Surrogate-model predictions

According to ML-HSE06, In on the Hf sublattice next to the Na-on-Hf substitution in monoclinic HfO2 has a binding energy associated with In_Hf(-1) + Na_Hf(-3) → In_Hf–Na_Hf(-4) of -0.53 eV.

According to estimated HSE06, interstitial Cu immediately neighbouring the Cl-on-O substitution in α-Al2O3 has a pair binding energy (Cl_O(-1) + Cu_i(-1) → Cl_O–Cu_i(-2)) of 0.85 eV.

At the ML-estimated HSE06 level, a N_i interstitial beside beryllium at a silicon site in alpha-quartz SiO2 (P3221) shows a pair binding energy (Be_Si(-1) + N_i(+1) → Be_Si–N_i(0)) of 3.92 eV.